Estimated by a model fitted to DFT

Sb₂Te₂Se(0001) deposited on SrCaSi(001)
functional: estimated r2SCAN+rVV10
work of separation: 0.8 J/m²

Re(101̄0) deposited on Pd₄S(100)
functional: estimated r2SCAN+rVV10
work of separation: 4.3 J/m²

Au(100) deposited on LaCuOSe(102)
functional: estimated r2SCAN+rVV10
remark: this method failed a lab check: work of separation
work of separation: 1.1 J/m²

LaRh(010) deposited on CuBr(100)
functional: estimated r2SCAN+rVV10
remark: this method failed a lab check: work of separation
work of separation: 1.7 J/m²

TaN(101̄1) (P6̄m2) deposited on Fe₂B(101)
functional: estimated r2SCAN+rVV10
work of separation: 4.1 J/m²

Bi₂O₂Se(103) deposited on Na₂O(110)
functional: estimated r2SCAN+rVV10
work of separation: 1 J/m²

ThP(100) deposited on BaSb₂O₆(112̄0)
functional: estimated r2SCAN+rVV10
remark: this method failed a lab check: work of separation
work of separation: 2.8 J/m²

PbWO₄(001) covered by Na(110)
functional: estimated r2SCAN+rVV10
remark: this method failed a lab check: a work of adhesion's change between two substrates
work of separation: 0.8 J/m²